Li2PdFe in F-43m; ML-DFT-r2SCAN; Debye temperature of the mean phonon frequency: 446 K
Na4La2SeS4 in Pnma; ML-DFT-r2SCAN; Debye temperature of the mean phonon frequency: 308 K
Ca4Mg6F19 in I23; ML-DFT-r2SCAN; Debye temperature of the mean phonon frequency: 523 K
Ag3Tc3Co2CrS12 in Imma; ML-DFT-r2SCAN; Debye temperature of the mean phonon frequency: 446 K
Li2Ca2US6 in C2/m; ML-DFT-r2SCAN; Debye temperature of the mean phonon frequency: 385 K
double perovskite HfMgLa2O6; ML-DFT-r2SCAN; Debye temperature of the mean phonon frequency: 595 K
HoTeF in P4/nmm; ML-DFT-r2SCAN; Debye temperature of the mean phonon frequency: 298 K
potassium hexafluororuthenate(V) in R-3; ML-DFT-r2SCAN; Debye temperature of the mean phonon frequency: 541 K
hafnium tetraboride in P4/mbm; ML-DFT-r2SCAN; Debye temperature of the mean phonon frequency: 1065 K
VCaF6 in P42/mnm; ML-r²SCAN+U; Debye temperature of the mean phonon frequency: 540 K
W2Si5C8 in Pmn21; ML-DFT-r2SCAN; Debye temperature of the mean phonon frequency: 1060 K
Pd2NaB2 in Fddd; ML-DFT-r2SCAN; Debye temperature of the mean phonon frequency: 546 K
Zr5H5BrCuN2O3 in C2/c; ML-r²SCAN+rVV10; Debye temperature of the mean phonon frequency: 1093 K
BeLi2GeO4 in Pc; ML-DFT-r2SCAN; Debye temperature of the mean phonon frequency: 914 K
Ta15CaTe2 in Cm; ML-DFT-r2SCAN; Debye temperature of the mean phonon frequency: 250 K
Ga6RhTi5 in C2; ML-DFT-r2SCAN; Debye temperature of the mean phonon frequency: 353 K